Values estimated by a neural network for real and hypothetical materials:

[an ML model of a dielectric-dependent hybrid+SOC] BaHf0.5Ge0.5O3/PbSn0.25Ti0.75O3 on SrTiO3(001) (remark: this method failed a lab check): valence band discontinuity ΔEv (positive if higher in BaHf0.5Ge0.5O3) = -1.34 eV